Surrogate-model predictions

ML-predicted r2SCAN+rVV10 run on P-3m1 SiTe2(0001) on Pm-3m VRh3(100) finished: interface separation energy = 2.81 J/m2
ML-predicted r2SCAN+rVV10 run on Al(001) on SnO(001) (litharge structure) (remark: this method failed a lab check: a work of adhesion's change between two substrates) finished: work of interfacial separation per unit area = 0.55 J/m2
ML-predicted r2SCAN+rVV10 run on cubic ScPt₃(111) grown on cubic silver(100) finished: interface separation energy = 2.75 J/m2
ML-predicted r2SCAN+rVV10 run on cubic strontium titanate (110) grown on orthorhombic germanium selenide (100) finished: interface separation energy = 0.4 J/m2